According to ML-r²SCAN+rVV10 with HSE06 band edges, single-layer HfS₂ on a Sb(0001) electrode (remark: this method failed a lab check) has a Schottky barrier to the conduction band of 0.24 eV.
At the ML-r²SCAN+rVV10 with HSE06 band edges level, monolayer PdSe2 on Ta(111) (remark: this method failed a lab check) shows a Schottky barrier to the conduction band of 1.33 eV.
According to ML-r²SCAN+rVV10 with HSE06 band edges, single-layer MoSi₂N₄ on a TiSe₂ electrode (remark: this method failed a lab check) has a Schottky barrier to the conduction band of 1.79 eV.
At the ML-r²SCAN+rVV10 with HSE06 band edges level, monolayer Bi2Se3 on Ta(110) (remark: this method failed a lab check) shows a Schottky barrier to the conduction band of -0.37 eV.
At the ML-r²SCAN+rVV10 with HSE06 band edges level, single-layer GeSe on a Ru(10-10) electrode (remark: this method failed a lab check) shows a Schottky barrier to the conduction band of 0.67 eV.
At the ML-r²SCAN+rVV10 with HSE06 band edges level, single-layer MoS₂ on a Mo(111) electrode (remark: this method failed a lab check) shows a Schottky barrier to the conduction band of 0.72 eV.
According to ML-r²SCAN+rVV10 with HSE06 band edges, monolayer ZrS3 on Sn(101) (remark: this method failed a lab check) has a Schottky barrier to the conduction band of 0.10 eV.
According to ML-r²SCAN+rVV10 with HSE06 band edges, monolayer PdS2 on Y(10-10) (remark: this method failed a lab check) has a Schottky barrier to the conduction band of 1.24 eV.
At the ML-r²SCAN+rVV10 with HSE06 band edges level, single-layer PtSe₂ on a TiSe₂ electrode (remark: this method failed a lab check) shows a Schottky barrier to the conduction band of 1.24 eV.
At the ML-r²SCAN+rVV10 with HSE06 band edges level, single-layer SnSe on a NbSe₂ electrode (remark: this method failed a lab check) shows a Schottky barrier to the conduction band of 1.55 eV.
At the ML-r²SCAN+rVV10 with HSE06 band edges level, monolayer MoS2 on Rh(111) (remark: this method failed a lab check) shows a Schottky barrier to the conduction band of 0.86 eV.
According to ML-r²SCAN+rVV10 with HSE06 band edges, single-layer GeSe on a Sn(101) electrode (remark: this method failed a lab check) has a Schottky barrier to the conduction band of 0.93 eV.
At the ML-r²SCAN+rVV10 with HSE06 band edges level, single-layer HfSe₂ on a Ti₂CCl₂ electrode (remark: this method failed a lab check) shows a Schottky barrier to the conduction band of 0.25 eV.
At the ML-r²SCAN+rVV10 with HSE06 band edges level, single-layer PtTe₂ on a Pd(100) electrode (remark: this method failed a lab check) shows a Schottky barrier to the conduction band of 1.01 eV.
At the ML-r²SCAN+rVV10 with HSE06 band edges level, single-layer MoS₂ on an In(001) electrode (remark: this method failed a lab check) shows a Schottky barrier to the conduction band of 0.34 eV.
According to ML-r²SCAN+rVV10 with HSE06 band edges, single-layer MoSe₂ on a Nb₂CS₂ electrode (remark: this method failed a lab check) has a Schottky barrier to the conduction band of 1.64 eV.
According to ML-r²SCAN+rVV10 with HSE06 band edges, single-layer PtTe₂ on a Nb(100) electrode (remark: this method failed a lab check) has a Schottky barrier to the conduction band of 1.26 eV.
According to ML-r²SCAN+rVV10 with HSE06 band edges, single-layer WS₂ on a Sc(0001) electrode (remark: this method failed a lab check) has a Schottky barrier to the conduction band of 0.62 eV.
According to ML-r²SCAN+rVV10 with HSE06 band edges, single-layer PtSe₂ on an In(101) electrode (remark: this method failed a lab check) has a Schottky barrier to the conduction band of 0.62 eV.
According to ML-r²SCAN+rVV10 with HSE06 band edges, single-layer ZrNCl on a Cd(0001) electrode (remark: this method failed a lab check) has a Schottky barrier to the conduction band of 0.12 eV.
According to ML-r²SCAN+rVV10 with HSE06 band edges, single-layer GaTe on a Cr(110) electrode (remark: this method failed a lab check) has a Schottky barrier to the conduction band of 0.63 eV.
At the ML-r²SCAN+rVV10 with HSE06 band edges level, single-layer WSi₂N₄ on a HfN(100) electrode (remark: this method failed a lab check) shows a Schottky barrier to the conduction band of -0.02 eV.
According to ML-r²SCAN+rVV10 with HSE06 band edges, single-layer Sb₂Te₃ on a Pb(110) electrode (remark: this method failed a lab check) has a Schottky barrier to the conduction band of -0.25 eV.
At the ML-r²SCAN+rVV10 with HSE06 band edges level, single-layer ZrS₃ on an Os(0001) electrode (remark: this method failed a lab check) shows a Schottky barrier to the conduction band of 0.14 eV.
At the ML-r²SCAN+rVV10 with HSE06 band edges level, single-layer arsenene on a W(110) electrode (remark: this method failed a lab check) shows a Schottky barrier to the conduction band of 0.88 eV.
According to ML-r²SCAN+rVV10 with HSE06 band edges, single-layer ZrS₃ on a MoSi₂(110) electrode (remark: this method failed a lab check) has a Schottky barrier to the conduction band of 0.10 eV.
According to ML-r²SCAN+rVV10 with HSE06 band edges, single-layer SnO on a TiTe₂ electrode (remark: this method failed a lab check) has a Schottky barrier to the conduction band of 2.67 eV.
At the ML-r²SCAN+rVV10 with HSE06 band edges level, single-layer MoS₂ on a VN(100) electrode (remark: this method failed a lab check) shows a Schottky barrier to the conduction band of 0.22 eV.
At the ML-r²SCAN+rVV10 with HSE06 band edges level, single-layer GeSe on a TiS₂ electrode (remark: this method failed a lab check) shows a Schottky barrier to the conduction band of 1.83 eV.
According to ML-r²SCAN+rVV10 with HSE06 band edges, single-layer SnSe on a Pb(111) electrode (remark: this method failed a lab check) has a Schottky barrier to the conduction band of 0.59 eV.
At the ML-r²SCAN+rVV10 with HSE06 band edges level, monolayer antimonene on Ga(010) (remark: this method failed a lab check) shows a Schottky barrier to the conduction band of 0.78 eV.
According to ML-r²SCAN+rVV10 with HSE06 band edges, single-layer PdS₂ on a RuAl(110) electrode (remark: this method failed a lab check) has a Schottky barrier to the conduction band of 0.83 eV.